Formula	Symmetry	Functional	Remark	Result
KSb0.5Ta0.5O3–SrZrO3 heterointerface, (001) orientation, at the in-plane lattice constant of Ba0.5Pb0.5TiO3	-	an ML model of a dielectric-dependent hybrid+SOC	this method failed a lab check	Ec(second layer) - Ec(first layer) 0.95 eV
NiPd2As4	C2/m	ML-DFT (r2SCAN)	-	shear modulus μ 44.8 GPa